However they are worded, all statements below give machine-learned estimates of the named method's results, not calculations or measurements. Some random noise has been added.

As for a complex of the Nb_Si substitutional defect and S substituting for Si at nearest-neighbour separation in Si, the binding energy (drop in energy from two distant neutral defects to one neutral pair) with surrogate HSE06 comes out at 2.1 eV.
Using surrogate HSE06, we find that the defect-pair binding energy (all species neutral, positive for attraction) for one S atom in an interstitial position and the Sb-on-S substitution on neighbouring sites in ZnS is about 0.84 eV.
Applied to Bi substituting for O with interstitial Ag as its nearest neighbour in fluorite CeO2, surrogate HSE06 gives the pair stabilization energy (energy saved by combining two neutral defects into a neutral complex) as about 2.6 eV.
What does surrogate r2SCAN+rVV10 give for the relaxed separation work (lower of the values for leaving the impurity on the film or on the substrate) of Nb(110) deposited over Cl at a coverage of 1/3 ML on YB-ended aluminium diboride-type YB2(11-21) (remark: this method has passed no lab check, and failed one on pairs that react)? 2.1 J/m².
In surrogate HSE06, the pairing energy (isolated neutral defects minus neutral pair, positive if bound) associated with the nearest-neighbour configuration of the F_As substitutional defect and a single P atom replacing As in In0.5Ga0.5As, with In and Ga in alternate (001) planes (the real alloy is mostly random) is 0.0 eV.
